compound, symmetry, system, theory, remark, result
sodium cyanamide, C2/m, absolute temperature 300 K, ML-r2SCAN meta-GGA, -, lattice thermal conductivity κl in the absence of isotopic disorder 5.2 W/m·K
TlInGa2N4, I-42m, -, ML-r2SCAN meta-GGA, -, E_f -0.09 eV/atom
CuSe2(010) (Pnnm) on top of RbN3(001) (I4/mcm), -, -, ML-r2SCAN+rVV10 with HSE06 band edges, this method failed a lab check, barrier height ΦBn 3.98 eV
LuZr3Bi2BrO6, P2, -, ML-r2SCAN meta-GGA, without LO-TO splitting, ω_max(Γ) 652 1/cm
AgLaTiO4, P4/nmm, -, ML-r2SCAN meta-GGA, -, me* 0.68 m₀
Mg6Zn8Bi12Pd9Rh10, R-3m, -, ML-r2SCAN+rVV10, -, E_f -0.37 eV/atom
melt-quenched amorphous Ga0.67Ta0.25Sc0.08O0.93N0.546, -, -, ML-r2SCAN meta-GGA, a learned potential made the glass, E_form -1.90 eV/atom
NaZr6Cl13, Cm, -, ML-r2SCAN+U+rVV10, -, shear modulus 18.1 GPa
InAsP (P content 6.25%)/In0.9375Ga0.0625As0.4375P0.5625 heterojunction on GaAs0.4375Sb0.5625(001), -, -, ML-HSE06 + SOC, this method failed a lab check, barrier height for electrons going from the first layer to the second layer 0.24 eV
melt-quenched amorphous Al0.63Si0.37O1.538N0.098, -, -, an ML model of a learned potential, -, specific mass 2.68 g/cm^3
Pt5MgP, P4/mmm, -, ML-r2SCAN meta-GGA, without LO-TO splitting, ω_max(Γ) 348 1/cm
GaN/In0.3125Al0.625Ga0.0625N heterojunction on GaN(0001), -, -, ML-HSE06 + SOC, this method failed a lab check, barrier height for electrons going from the first layer to the second layer -0.25 eV
C11H16N4O5, P21, -, ML-r2SCAN+rVV10, -, me* 11.2 m₀
Ga3Ru on amorphous ZrO2, -, -, ML-r2SCAN meta-GGA, a learned potential made the glass; this method failed a lab check, effective work function 3.86 eV
InGaP (In content 25%)/AlGaAs (Al content 31.25%) heterojunction on GaAs(001), -, -, ML-HSE06 + SOC, this method failed a lab check, barrier height for electrons going from the first layer to the second layer 0.00 eV
ThSi6 (001) surface, Cmcm, -, ML-r2SCAN meta-GGA, -, specific surface energy 0.89 J/m2
BaNb4O6(001) (P4/mmm) on top of Ba2ZnAs2(110) (Ibam), -, -, ML-r2SCAN+rVV10 with HSE06 band edges, this method failed a lab check, barrier height ΦBn 0.64 eV
Ir3Ge7(100) (Im-3m) deposited on ZrN(100) (Fm-3m), -, -, ML-r2SCAN+rVV10, this method failed a lab check, separation work 2.04 J/m2
Fm-3m TiN(100) on I4mm Pb2ZrTiO6(110) [perovskite (100)], -, -, ML-r2SCAN+rVV10 with HSE06 band edges, this method failed a lab check, barrier height ΦBn 0.33 eV
Sn2Te3O8, Cmcm, -, ML-r2SCAN meta-GGA, -, E_f -1.15 eV/atom
Rb2VSbO6, P3, -, ML-r2SCAN+rVV10, -, shear modulus 23.8 GPa
Rh3Se8 contact to O-terminated diamond(100), -, -, ML-r2SCAN with HSE06 band edges, this method failed a lab check, barrier height ΦBn 2.59 eV
melt-quenched amorphous 46Al2O3–30.7GeO2–23.4SnO2 (mol%), -, -, ML-r2SCAN meta-GGA, a learned potential made the glass, dielectric constant κ (static) 9.8
In0.125Al0.0625Ga0.8125As/GaAsP (P content 50%) heterojunction on GaAs(001), -, -, ML-HSE06 + SOC, this method failed a lab check, barrier height for holes going from the first layer to the second layer 0.17 eV